Estimated by a model fitted to DFT

[surrogate r²SCAN+rVV10] cubic SrMg(111) covered by cubic TiC(100): interfacial work of separation = 1.6 J m-2